Surrogate-model predictions

* P213 PtAl(110) on Fd-3m Y2Ti2O7(110): ML-estimated r²SCAN+rVV10 (remark: this method failed a lab check: work of separation) work of separation (WoS) 1.67 J/m²
* film of CaF2-type NiSi$_2$(110) on hexagonal Ru(10$\bar{1}$0): ML-estimated r²SCAN+rVV10 work of separation (WoS) 4.23 J/m²
* film of hexagonal YB$_2$(10$\bar{1}$1) on orthorhombic ScGe(001): ML-estimated r²SCAN+rVV10 work of separation (WoS) 1.9 J/m²
* Pa-3 RuSe2(100) on P-4m2 InGaP2(112) [zincblende (110)]: ML-estimated r²SCAN+rVV10 work of separation (WoS) 0.93 J/m²